Estimated by a model fitted to DFT

ML-HSE06 run on zincblende boron nitride, vacancy-N pair (Va_{B}–N_{i}) finished: pairing energy (Fermi energy at the conduction band edge, positive = bound) = -0.48 eV
ML-predicted HSE06 run on tetragonal SrTiO3 (I4/mcm), S on O's site next to a vacancy of Ti finished: pairing energy ((S_{O}–Va_{Ti})^{0} formed from S_{O}^{4+} + Va_{Ti}^{4-}, positive = bound) = 3.02 eV
ML-estimated HSE06 run on Si2N2O (Cmc21), Cl on N's site next to N on O's site finished: pairing energy (Fermi energy at mid-gap, positive = bound) = 1.76 eV
surrogate HSE06 run on monoclinic ZrO2 (P21/c), Ta on Zr's site next to Zn on Zr's site finished: pairing energy ((Ta_{Zr}–Zn_{Zr})^{0} formed from Ta_{Zr}^{+} + Zn_{Zr}^{-}, positive = bound) = 0.39 eV
ML-HSE06 run on HfZrO4 (Pc), Se on O's site next to Se on O's site, an ordered alloy finished: pairing energy ((Se_{O}–Se_{O})^{0} formed from Se_{O}^{0} + Se_{O}^{0}, positive = bound) = 0.48 eV
ML-HSE06 run on diamond cubic silicon (Fd-3m), Te-Mn pair (Te_{Si}–Mn_{i}) finished: pairing energy ((Te_{Si}–Mn_{i})^{+} formed from Te_{Si}^{+} + Mn_{i}^{0}, positive = bound) = 0.92 eV
ML-HSE06 run on wurtzite aluminum nitride (P63mc), O-O pair (ON–ON) finished: pairing energy (neutral defects, positive = bound) = 1.51 eV
ML-HSE06 run on carbon (Fd-3m), O-Cl pair (O_{C}–Cl_{i}) finished: pairing energy ((O_{C}–Cl_{i})^{0} formed from O_{C}^{0} + Cl_{i}^{0}, positive = bound) = 4.46 eV
surrogate HSE06 run on IGZO (P2/m), Be-Sn pair (BeIn–SnIn), ordered alloy structure finished: pairing energy ((Be_{In}–Sn_{In})^{+} formed from Be_{In}^{0} + Sn_{In}^{+}, positive = bound) = 0.05 eV
surrogate HSE06 run on 4H-silicon carbide, B-Mn pair (BC–MnSi) finished: pairing energy ((B_{C}–Mn_{Si})^{0} formed from B_{C}^{-} + Mn_{Si}^{+}, positive = bound) = 1.13 eV
estimated HSE06 run on monoclinic hafnium dioxide, Be-Hf pair (Be_{Hf}–Hf_{i}) finished: pairing energy ((Be_{Hf}–Hf_{i})^{+} formed from Be_{Hf}^{2-} + Hf_{i}^{3+}, positive = bound) = 3.37 eV
ML-estimated HSE06 run on wurtzite gallium(III) nitride, Ge-Y pair (GeGa–YGa) finished: pairing energy (neutral defects, positive = bound) = 0.06 eV
estimated HSE06 run on cubic indium sesquioxide, Fe-N pair (Fe_{In}–N_{i}) finished: pairing energy ((Fe_{In}–N_{i})^{2+} formed from Fe_{In}^{0} + N_{i}^{2+}, positive = bound) = 0.5 eV
surrogate HSE06 run on beta-silicon nitride, C-C pair (CSi–CSi) finished: pairing energy ((C_{Si}–C_{Si})^{0} formed from C_{Si}^{0} + C_{Si}^{0}, positive = bound) = 0.48 eV
ML-estimated HSE06 run on tetragonal germanium oxide, Ag-As pair (AgGe–AsO) finished: pairing energy ((Ag_{Ge}–As_{O})^{5+} formed from Ag_{Ge}^{0} + As_{O}^{5+}, positive = bound) = 4.41 eV
estimated HSE06 run on hafnon (hafnium orthosilicate), Ba-Nb pair (BaHf–NbSi) finished: pairing energy (Fermi energy at mid-gap, positive = bound) = 0.96 eV